ML-r2SCAN+rVV10 gives TiC (100)/monolayer PtSe₂ an energy per unit area to separate the interface into unrelaxed slabs of 0.65 J/m^2.
ML-r2SCAN+rVV10 predicts that Cu (111)/monolayer GeS has an energy per unit area to separate the interface into unrelaxed slabs of 1.14 J/m^2.
ML-r2SCAN+rVV10 predicts that Ga (010)/monolayer HfS₂ has an energy per unit area to separate the interface into unrelaxed slabs of 0.63 J/m^2.
ML-r2SCAN+rVV10 gives TiN (100)/monolayer GaSe an energy per unit area to separate the interface into unrelaxed slabs of 0.59 J/m^2.
ML-r2SCAN+rVV10 predicts that monolayer SnSe on Td-MoTe2 has an energy per unit area to separate the interface into unrelaxed slabs of 0.36 J/m^2.
ML-r2SCAN+rVV10 predicts that Ag (111)/monolayer ZrNCl has an energy per unit area to separate the interface into unrelaxed slabs of 0.42 J/m^2.
ML-r2SCAN+rVV10 predicts that Cu (110)/monolayer ZrSe₂ has an energy per unit area to separate the interface into unrelaxed slabs of 1.13 J/m^2.